ZnFe3O5 (Cmcm) | ML-r2SCAN+U | largest phonon DOS gap 0 1/cm
monoclinic Ba2PtAu6In (C2/m, #12) | ML-r2SCAN | volume-normalized absorption cross section of a small nanosphere in water (700–1350 nm) 6.41 μm²/μm³